Properties predicted by machine learning for possibly hypothetical materials (not simulated directly)

When a (100) slab of cubic CsTaAc₂O₆ (space group Pa3̄) is calculated with ML-r²SCAN, the ionization energy is 3.56 eV.